SeH3CoCa3O7P2 in P21/m / ML-HSE06 hybrid DFT / electronic polarisability 22 Å³ per formula unit
InPOS3 in P1 / ML-r2SCAN and r2SCAN+rVV10 / electronic polarisability 18 Å³ per formula unit
HgSi2Te5 in Fd-3m / ML-HSE06 hybrid DFT / electronic polarisability 51 Å³ per formula unit
Ca6CdSn(FeO3)6 in R-3 / ML-HSE06 hybrid DFT / electronic polarisability 47 Å³ per formula unit
GaPbMoO6 in P42nm / ML-HSE06 hybrid DFT / electronic polarisability 16 Å³ per formula unit
HfC2O6 in Cm / ML-r2SCAN meta-GGA / electronic polarisability 10 Å³ per formula unit
Sr3CaLa2PbSe8 in Pccm / ML-HSE06 hybrid DFT / electronic polarisability 60 Å³ per formula unit
KY2CuS4 in Cmcm / ML-HSE06 hybrid DFT / electronic polarisability 26 Å³ per formula unit
Am3Fe4Br3Cl8O5 in P1 / ML-r2SCAN and PBEsol+U / electronic polarisability 62 Å³ per formula unit
CdIBr in Pnma / ML-HSE06 hybrid DFT / electronic polarisability 12 Å³ per formula unit
potassium triniobate (KNb3O8) in Ibam / ML-HSE06 hybrid DFT / electronic polarisability 20 Å³ per formula unit
potassium pentasulfide (K2S5) in P212121 / ML-r2SCAN and r2SCAN+rVV10 / electronic polarisability 21 Å³ per formula unit
K2Rb2TeS in Fm-3m / ML-HSE06 hybrid DFT / electronic polarisability 23 Å³ per formula unit
ErAsO4 in P-3 / ML-HSE06 hybrid DFT / electronic polarisability 8 Å³ per formula unit
Cs2Mn4Al6I18Cl11 in C2/m / ML-r2SCAN+U+rVV10 and HSE06 / electronic polarisability 85 Å³ per formula unit
Sc2Be3Si3P16 in Pbcm / ML-r2SCAN meta-GGA / electronic polarisability 69 Å³ per formula unit